Rough figures, taken from calculations and perturbed at random

crystal & space group & case & functional & binding energy of the complex for n-type limit, E$_F$ = E$_c$ (positive if bound) [eV] \\
\hline
zinc-blende CdTe & F-43m & Ga on Cd's site next to In on Cd's site & approximate HSE06 hybrid DFT & -0.1 \\